ML estimates for possibly hypothetical materials (not simulated directly)

## monoclinic Y(SH)2Br (#11)
ML-HSE06 results
predicted direct band gap: 3.3 eV

## Rb2CaHgCl6 (R-3)
ML-r²SCAN + SOC results
SOC-induced conduction-band spin splitting: 0 meV

## triclinic KLi4NbO5 (#2), Ba incorporated on the K sublattice
ML-r²SCAN with HSE06 band edges results
remark: further charges may be stable
donor ionization energy (+/0): 0.9 eV

## triclinic CoHPO3·H2O (#1)
ML-r²SCAN+U shifted to the HSE06 gap results
direct absorption onset at α = 10 μm⁻¹: 6.7 eV

## triclinic Y3(GaO3)S3 (#2)
ML-HSE06 results
predicted electronic band gap E_g with SOC included: 3.3 eV

## La4PdPt3Se6 (C2/m)
ML-r²SCAN+rVV10 results
energy of formation including the spin-orbit interaction: -1.6 eV per atom

## monoclinic La5Ta2CuBiS10 (#12)
ML-r²SCAN+rVV10 results
absorptive part of the interband relative permittivity at 2 eV: 4.7

## orthorhombic Hg2CuF4 (#55)
ML-r²SCAN results
elastic constant C33: 99 GPa